{"compound": "V6IrY", "space_group": "P4/mbm, tetragonal", "method": "ML-r²SCAN", "single-crystal elastic constant C44 [GPa]": 64}
{"compound": "KOCN (potassium cyanate)", "space_group": "Pbcm, orthorhombic", "method": "ML-r²SCAN", "single-crystal elastic constant C44 [GPa]": 12}
{"compound": "MnTi(BS3)2", "space_group": "R-3", "method": "ML-r2SCAN+U", "single-crystal elastic constant C44 [GPa]": 25}
{"compound": "Te6VGa2", "space_group": "P-62m, hexagonal", "method": "ML-r²SCAN", "single-crystal elastic constant C44 [GPa]": 10}
{"compound": "Cs5MgRh6", "space_group": "Immm, orthorhombic", "method": "ML-r²SCAN", "single-crystal elastic constant C44 [GPa]": 9}
{"compound": "Sm3Cr7Co9Ge10Pd7", "space_group": "P4/mmm, tetragonal", "method": "ML-r²SCAN", "single-crystal elastic constant C44 [GPa]": 73}
{"compound": "BaAgMg3", "space_group": "Fmm2, orthorhombic", "method": "ML-r²SCAN", "single-crystal elastic constant C44 [GPa]": 13}
{"compound": "ScAg3Bi2", "space_group": "I4mm, tetragonal", "method": "ML-r²SCAN", "single-crystal elastic constant C44 [GPa]": 23}
{"compound": "CuLaAgPt", "space_group": "P4mm, tetragonal", "method": "ML-r²SCAN", "single-crystal elastic constant C44 [GPa]": 26}
{"compound": "Zr3UAlCo4Ge", "space_group": "P4mm, tetragonal", "method": "ML-r²SCAN", "single-crystal elastic constant C44 [GPa]": 63}
{"compound": "Sc2Zr3Ge4", "space_group": "Pnma", "method": "ML-r²SCAN", "single-crystal elastic constant C44 [GPa]": 68}
{"compound": "HgCd2Se2S", "space_group": "Cmc21, orthorhombic", "method": "ML-r2SCAN+rVV10", "single-crystal elastic constant C44 [GPa]": 11}
{"compound": "Sr2Pt3CuGa4", "space_group": "P-4m2, tetragonal", "method": "ML-r²SCAN", "single-crystal elastic constant C44 [GPa]": 33}
{"compound": "Ba6Si2Bi", "space_group": "P-3", "method": "ML-r²SCAN", "single-crystal elastic constant C44 [GPa]": 13}
{"compound": "Cs9NbIn3C3", "space_group": "P42nm, tetragonal", "method": "ML-r²SCAN", "single-crystal elastic constant C44 [GPa]": 4}
{"compound": "Ba2SrU3N8", "space_group": "R3m, rhombohedral", "method": "ML-r²SCAN", "single-crystal elastic constant C44 [GPa]": 29}